# A fitted model's guesses for materials that may not exist (not simulated directly)

* orthorhombic V₃Nb₃Sb₂ (Pmm2, no. 25): ML-DFT-r2SCAN ΔEf -0.27 eV/atom
* rhombohedral Co₂Pr₅B₆ (R-3m, no. 166): ML-DFT-r2SCAN ΔEf -0.41 eV/atom
* monoclinic Ag₂PdPtBa₆ (P2₁/c, no. 14): ML-DFT-r2SCAN ΔEf -0.42 eV/atom
* tetragonal MnBaSi (P4/nmm, no. 129): ML-r2SCAN+rVV10 ΔEf -0.43 eV/atom